Properties predicted by machine learning (not first-principles results).

Q: What does ML-PBEsol give for trigonal As2CeNi in #164?
A: The rigidity modulus is 52 GPa.

Q: What does ML-r2SCAN+rVV10 give for S-Te-Se-As glass (24 at.% Te, 17 at.% Se and 13 at.% As, balance S) (remark: a learned potential made the glass)?
A: The energy of formation from the elements is 0.08 eV atom⁻¹.

Task: estimate the ML-r2SCAN+U result for triclinic Ba4Cu6O35V10 in #1.
Answer: bulk modulus B 65 GPa

Q: What does ML-r²SCAN give for cubic Ca2O6SiTi in #225 (300 K)?
A: The kL (no isotope scattering) is 10.6 W/m·K.